Crystal  Functional  Average linear CTE at room temperature (r2SCAN) [ppm/K]
antiperovskite Ce3InC  ML-r²SCAN, quasi-harmonic to first order  9